Calculated results with some random noise added

crystal, case, functional, result
beta-gallium(III) oxide, Zr_{Ga}–Sn_{Ga}, approximate HSE06, E_bind for Sn_{Ga}⁺ + Zr_{Ga}⁺ -> (Sn_{Ga}–Zr_{Ga})²⁺ (> 0 is attractive) -0.25 eV
α-aluminum oxide, H_{i}–Hf_{Al}, approximate HSE06, E_bind for Hf_{Al}⁺ + H_{i}⁻ -> (Hf_{Al}–H_{i})⁰ (> 0 is attractive) 2.31 eV